Calculated results with some random noise added

Crystal & Symmetry & System & Method & Remark & Result \\
\hline
2H-WS2 & P63/mmc & N on S's site next to O on S's site & approximate hybrid DFT (HSE06) & N_S–O_S(0) has its parts in two layers & acceptor ionization energy (0/1-) -0.26 eV \\
β-silicon nitride & - & C–Ti defect pair (CN–TiSi) & approximate hybrid DFT (HSE06) & - & binding energy of the complex (> 0 is attractive) for neutral pair from neutral constituents -0.59 eV \\
monoclinic HfO2 & P21/c & Al on Hf's site next to N on O's site & approximate hybrid DFT (HSE06) & - & transition level (2+/2-) below Ec 3.55 eV \\
monoclinic zirconium dioxide & P2₁/c, no. 14 & Hf–N defect pair (HfZr–NO) & approximate hybrid DFT (HSE06) & - & binding energy of the complex (> 0 is attractive) for Hf_Zr× + N_O•• → (Hf_Zr–N_O)•• -0.19 eV \\
zinc-blende aluminum arsenide & - & Be–H defect pair (Be_Al–Hᵢ) & approximate hybrid DFT (HSE06) & Be_Al–H_i(-2) is lower with its parts further apart & binding energy of the complex (> 0 is attractive) for Be_Al′ + Hᵢ′ → (Be_Al–Hᵢ)′′ -0.56 eV \\
Si₂N₂O (disilicon dinitride oxide) & Cmc2₁, no. 36 & Liᵢ migration, orthorhombic, charge state +1 & approximate DFT (r2SCAN) & - & migration energy along [0 0 1] 0.18 eV \\
zinc-blende SiGe & - & B–vacancy defect pair (BSi–VSi), an ordered alloy & approximate hybrid DFT (HSE06) & B_Si–v_Si(+1) can rearrange into a lower defect; B_Si–v_Si can rearrange into a lower defect & donor level (1+/0) above Ev -0.38 eV \\
bixbyite In2O3 & Ia-3 & Si on In's site next to Sn on In's site & approximate hybrid DFT (HSE06) & - & binding energy of the complex (> 0 is attractive) for Fermi level at the host's own trapped hole's level -0.11 eV \\
CuAu-I ordered InGaAs2 & P-4m2 & S on As's site next to Si on In's site, an ordered alloy & approximate hybrid DFT (HSE06) & - & binding energy of the complex (> 0 is attractive) for Fermi level at the valence band maximum -1 eV \\
3C-gallium(III) phosphide & - & Cd–Zn defect pair (CdGa–ZnGa) & approximate hybrid DFT (HSE06) & - & binding energy of the complex (> 0 is attractive) for Cd_Ga′ + Zn_Ga′ + h⁺ → (Cd_Ga–Zn_Ga)′ 0.23 eV \\
α-aluminum oxide & R3̄c, no. 167 & C–vacancy defect pair (CAl–VO) & approximate hybrid DFT (HSE06) & a lower state of C_Al–v_O(+4) may be missing; C_Al–v_O(+4) may not be converged; C_Al–v_O can rearrange into a lower defect & binding energy of the complex (> 0 is attractive) for Fermi level at the valence band maximum -0.05 eV \\
zinc-blende gallium(III) arsenide & - & Si–vacancy defect pair (SiGa–VGa) & approximate hybrid DFT (HSE06) & - & double acceptor level (1-/2-) above Ev 0.61 eV \\
InGaZnO₄ (IGZO) & P2/m, no. 10 & W–Zn defect pair (WIn–ZnGa), an ordered alloy & approximate hybrid DFT (HSE06) & - & double donor level (2+/1+) above Ev 2.41 eV \\
diamond-cubic germanium & Fd3̄m, no. 227 & Al–F defect pair (Al_Ge–Fᵢ) & approximate hybrid DFT (HSE06) & - & binding energy of the complex (> 0 is attractive) for Fermi level at the conduction band minimum 0.67 eV \\
ZrSiO₄ (zirconium orthosilicate) & I4₁/amd, no. 141 & Mnᵢ migration, zircon-type, charge state +3, unpaired electrons: 4 & approximate hybrid DFT (HSE06) & - & migration energy along [0 0 1] 0.3 eV \\
rutile titania & - & Al–Nb defect pair (AlTi–NbTi) & approximate hybrid DFT (HSE06) & sensitive to the host's soft mode & binding energy of the complex (> 0 is attractive) for Al_Ti• + Nb_Ti• → (Al_Ti–Nb_Ti)•• -0.07 eV \\
BAs (boron arsenide) & F4̄3m, no. 216 & Tiᵢ migration, zinc-blende, charge state 0, unpaired electrons: 2 & approximate DFT (r2SCAN) & - & 3D migration barrier 3.25 eV \\
quartz (silicon dioxide) & P3₂21, no. 154 & oxygen divacancy (VO–VO) & approximate hybrid DFT (HSE06) & v_O–v_O(+2) may not be converged & binding energy of the complex (> 0 is attractive) for V_O× + V_O•• → (V_O–V_O)•• 1.46 eV \\
4H-silicon carbide & - & B–Si defect pair (BC–SiC) & approximate hybrid DFT (HSE06) & - & binding energy of the complex (> 0 is attractive) for Fermi level at the valence band maximum 1.25 eV \\
MoS₂ (molybdenum disulphide) & P6₃/mmc, no. 194 & Mgᵢ migration, bulk 2H, charge state +2 & approximate DFT (r2SCAN) & - & migration barrier within the (0 0 1) plane 0.8 eV \\
cubic indium(III) phosphide & F4̄3m, no. 216 & Cd–vacancy defect pair (CdIn–VP) & approximate hybrid DFT (HSE06) & - & binding energy of the complex (> 0 is attractive) for Cd_In′ + V_P• → (Cd_In–V_P)× 0.51 eV \\
Ni (nickel) & Fm3̄m, no. 225 & Nᵢ migration, fcc & approximate DFT (r2SCAN) & - & 3D migration barrier 1.67 eV \\
cubic diamond (carbon) & - & Mg–S defect pair (MgC–SC) & approximate hybrid DFT (HSE06) & - & binding energy of the complex (> 0 is attractive) for Mg_C′′ + S_C× → (Mg_C–S_C)′′ 2.16 eV \\
cubic Y2O3 & Ia-3 & Ca on Y's site next to a vacancy of Y & approximate hybrid DFT (HSE06) & the host may rearrange around Ca_Y–v_Y(-1) & binding energy of the complex (> 0 is attractive) for Ca_Y′ + V_Y× → (Ca_Y–V_Y)′ 0.38 eV \\